Surrogate-model predictions for possibly hypothetical materials

We ran ML-DFT (r2SCAN) on Tl2PdF4 in C2/m, No. 12 (T/K = 300) and found that its wavenumber below which vibrational modes carry 50% of the heat current is 27 cm^-1.
When MnBeFe2S5 in P2_1/c, No. 14 (T/K = 300) is calculated with ML-DFT (r2SCAN), the wavenumber below which vibrational modes carry 50% of the heat current is 44 cm^-1.
When Na2ZnGeS4 in Pmn2_1, No. 31 (T/K = 300) is calculated with ML-DFT (r2SCAN), the wavenumber below which vibrational modes carry 50% of the heat current is 39 cm^-1.
We ran ML-DFT (r2SCAN) on ordered AgIn0.5Al0.5SeS in P1, No. 1 (T/K = 300) and found that its wavenumber below which vibrational modes carry 50% of the heat current is 25 cm^-1.
We ran ML-DFT (r2SCAN) on Ag2In2SiS6 in Cc (at 300 K) and found that its wavenumber below which vibrational modes carry 50% of the heat current is 20 cm^-1.
When RaCu3O4 in Cmmm, No. 65 (T/K = 300) is calculated with ML-DFT (r2SCAN), the wavenumber below which vibrational modes carry 50% of the heat current is 66 cm^-1.
When ordered AgIn0.5Al0.5O2 in P312, No. 149 (T/K = 300) is calculated with ML-DFT (r2SCAN), the wavenumber below which vibrational modes carry 50% of the heat current is 76 cm^-1.
We ran ML-DFT (r2SCAN) on K2Pt3S4 in Fddd, No. 70 (T/K = 300) and found that its wavenumber below which vibrational modes carry 50% of the heat current is 46 cm^-1.
When LiYS2 in P21/c (at 300 K) is calculated with ML-DFT (r2SCAN), the wavenumber below which vibrational modes carry 50% of the heat current is 51 cm^-1.
We ran ML-r2SCAN+U on YCo3S6 in C2/m (at 300 K) and found that its wavenumber below which vibrational modes carry 50% of the heat current is 92 cm^-1.
When SrSiIrO6 in P-31c (at 300 K) is calculated with ML-DFT (r2SCAN), the wavenumber below which vibrational modes carry 50% of the heat current is 67 cm^-1.
When VCrTeS6 in P4_2nm, No. 102 (T/K = 300) is calculated with ML-r2SCAN+U, the wavenumber below which vibrational modes carry 50% of the heat current is 53 cm^-1.